Values estimated by a neural network for real and hypothetical materials (not calculations).

Compound, Space group, Theory, Remark, Result
La₂Ni₄BiAs₃, No. 115, ML-DFT-r2SCAN, -, E_f -0.8 eV per atom
ScOsB₂, No. 62, ML-r2SCAN+rVV10, -, B0 249 GPa
BaLaO2(NO3), Cm, ML-DFT-HSE06, -, electronic dielectric constant 3.1
amorphous Hf76Sc24 oxynitride with 50% N, -, ML-DFT-r2SCAN, a learned potential made the glass, static dielectric constant 25
NiGe(210) with a Rh(111) overlayer, -, ML-r2SCAN+rVV10, this method failed a lab check, work of separation 3.4 J/m^2
Lu5C2Cl9, P-1, ML-DFT-HSE06, -, electronic dielectric constant 3.8
glassy 99SiO₂·1Y₂O₃, -, an ML model of a learned potential, -, mass density ρm 2.2 g cm⁻³
sodium hexafluorohafnate, No. 164, ML-DFT-HSE06, -, estimated bandgap energy 9.3 eV